- Na2Zn2Ge2O7 in Ama2: ML-r2SCAN meta-GGA maximum longitudinal piezoelectric strain constant 9.6 pC/N
- MnCo$_{2}$Si$_{2}$O$_{7}$ in P$\bar{4}$2$_{1}$m: ML-PBEsol+U maximum longitudinal piezoelectric strain constant 1.4 pC/N
- BaAl2SiSe6 in P1: ML-r2SCAN+rVV10 and r2SCAN maximum longitudinal piezoelectric strain constant 16.7 pC/N
- RbAsS2 in Cc: ML-r2SCAN+rVV10 and r2SCAN maximum longitudinal piezoelectric strain constant 9.0 pC/N
- MgZnS2 in Pmn21: ML-r2SCAN+rVV10 and r2SCAN maximum longitudinal piezoelectric strain constant 5.2 pC/N
- Zn2FeVO6 in R3: ML-r2SCAN+U and HSE06 maximum longitudinal piezoelectric strain constant 24.2 pC/N
- Sn$_{2}$BaP$_{2}$ in P4$_{2}$mc: ML-r2SCAN meta-GGA maximum longitudinal piezoelectric strain constant 0.9 pC/N
- Hg$_{2}$Ag$_{3}$Cu$_{3}$Y$_{6}$S$_{14}$ in P1: ML-r2SCAN meta-GGA maximum longitudinal piezoelectric strain constant 9.6 pC/N